Machine-learning estimates, not calculations

silicon, pair made of vanadium in an interstitial position and a substitutional arsenic dopant
functional: surrogate HSE06
remark: shallow levels aren't counted
transition level below conduction band (+2/+1): 0.6 eV

bixbyite Sc2O3, interstitial Mn atom as a nearest neighbour of a single F interstitial
functional: ML-predicted HSE06
remark: shallow levels aren't counted
+2/+1 thermodynamic level below the CBM: 3.6 eV

rutile GeO2, Cu at an interstitial site with a vacancy left by a missing O atom as its nearest neighbour
functional: ML-estimated HSE06
remark: shallow levels aren't counted
+3/+1 level below the conduction band minimum: 1.92 eV

hexagonal BN, Nb occupying one B site and the Cu-on-B substitution side by side
functional: ML-estimated HSE06
remark: shallow levels aren't counted
energy of the +2/+1 transition below the conduction band bottom: 5.28 eV

diamond-cubic Ge, 1NN complex of substitutional Sn on the Ge site with a single N interstitial
functional: estimated HSE06
remark: shallow levels aren't counted
transition level below conduction band (+1/0): 0.46 eV

monoclinic ZrO2, substitutional Nb on the Zr site next to substitutional W on the Zr site
functional: ML-HSE06
remark: shallow levels aren't counted
ε(0/-1) measured down from the conduction band edge: 0.79 eV

wurtzite ZnO, nearest-neighbor pair of an extra, interstitial F atom and substitutional In on the Zn sublattice
functional: ML-predicted HSE06
remark: shallow levels aren't counted
ε(+1/0) measured down from the conduction band edge: 2.51 eV

2H-AlN, Mn on Al's site next to W on Al's site
functional: ML-predicted HSE06
remark: shallow levels aren't counted
distance of the +1/0 level below the conduction band: 2.55 eV

cubic diamond (C), complex of substitutional O on the C sublattice and a Fe atom at an interstitial site
functional: surrogate HSE06
remark: shallow levels aren't counted
depth of the +1/0 level below the CBM: 3.04 eV

monoclinic HfO2, Mg_Hf-O_i pair
functional: ML-HSE06
remark: shallow levels aren't counted
+1/0 level below the conduction band minimum: 4.86 eV

β-Ga2O3, 1NN complex of the C interstitial with Ge at a site normally held by Ga
functional: ML-predicted HSE06
remark: shallow levels aren't counted
energy of the +1/-1 transition below the conduction band bottom: 0 eV

hafnon, HfSiO4, complex of B at a Si site and a W atom occupying a Hf site
functional: ML-estimated HSE06
remark: shallow levels aren't counted
ε(-4/-5) measured down from the conduction band edge: 0.02 eV